Cs₂Y₄Hf₃Mo₃P₆N₆ (space group P4/nmm, #129) by ML-r²SCAN -> modulus of rigidity (G) 45 GPa
LuSiO₂N (space group C2/c, #15), (221̄) surface, from the bulk band edges by ML-r²SCAN -> IP 6.6 eV
In0.1875Ga0.8125As0.375Sb0.625/In0.5Al0.5As0.5625Sb0.4375 on InAs(110) by ML-HSE06+SOC (remark: this method failed a lab check) -> ΔE_v (first layer relative to the second layer) 0.4 eV
ZnCu₂Ge (space group P6₃/mmc, #194) by ML-r²SCAN -> resistivity ρ at 300 K 14 micro-ohm cm